Estimates for ideal, clean interfaces

Formula, Functional, Remark, Work of separation [J/m²]
P42/mnm MoO2(100) on Pbca HfO2(010), ML-predicted r2SCAN+rVV10, this method failed a lab check: work of separation, 3.18